# Values estimated by a neural network for possibly hypothetical materials (not simulated directly)

Q: What does ML-r²SCAN+rVV10 give for the arsenic(01-12)–monolayer α-In2Se3 (tetrahedral indium down) interface?
A: The unrelaxed separation energy per unit area is 0.28 J m⁻².

Task: estimate the ML-DFT-r2SCAN result for Ba2Rh2Al (space group Immm, no. 71).
Answer: B0 52 GPa

Task: estimate the ML-r²SCAN+rVV10 result for lanthanum disilicate (La2Si2O7) (space group Ccc2, no. 37).
Answer: estimated Eg 5.21 eV

Q: What does ML-DFT-HSE06 give for Re2OsPd2RhF12 (space group I4/mcm, no. 140)?
A: The estimated Eg is 0.99 eV.

Task: estimate the ML-DFT-HSE06 result for the As vacancy in arsenic(V) oxide (As2O5) (space group P21/m, no. 11) (remark: further charges may be stable).
Answer: (−/0) acceptor level above the valence band 2.26 eV

Task: estimate the ML-r²SCAN+rVV10 result for Y3BiO6 (space group Pca21) (remark: without LO-TO splitting).
Answer: top zone-centre optical mode 604 cm-1

Task: estimate the ML-DFT-HSE06 result for K4Hf2ZrSn4Se12 (space group Cm, no. 8).
Answer: estimated Eg 1.22 eV

Task: estimate the ML-DFT-HSE06 result for Ba2SrSi2Ge4Rh3 (space group Pm, no. 6).
Answer: estimated Eg 0.00 eV

Task: estimate the ML-HSE06 + spin-orbit coupling result for the GaAs1−xPx (x = 0.125)/In0.4375Al0.375Ga0.1875P interface, coherently strained to (001)-oriented In0.1875Al0.8125P (remark: this method failed a lab check).
Answer: band offset VBM(first layer) − VBM(second layer) 0.67 eV

Task: estimate the ML-DFT-r2SCAN result for the (001) HfRuIr6 surface (space group P4/mmm, no. 123).
Answer: surface formation energy 2.97 J m⁻²

Q: What does ML-r²SCAN+rVV10 give for Ca4AlN (space group Cmcm, no. 63)?
A: The formation energy from the elements is -0.56 eV/atom.

Q: What does ML-DFT-HSE06 give for Bi-site Ge in Ba2BiInS5 (space group Cmc21, no. 36) (remark: further charges may be stable)?
A: The (−/0) acceptor level above the valence band is 1.13 eV.

Task: estimate the ML-DFT-r2SCAN result for a V3B2/zinc sulfide (001) Schottky contact.
Answer: energy per unit interface area 1.31 J m⁻²

Task: estimate the ML-r²SCAN+U result for potassium manganese fluoride (KMnF3) (space group Cmcm, no. 63).
Answer: estimated Eg 4.01 eV

Task: estimate the ML-r²SCAN and r²SCAN+rVV10 result for Fr2CeCl6 (space group P-3m1).
Answer: ion-clamped dielectric constant 3.15

Task: estimate the ML-DFT-HSE06 result for LiNiPO4 (space group Cmcm).
Answer: ion-clamped dielectric constant 3.07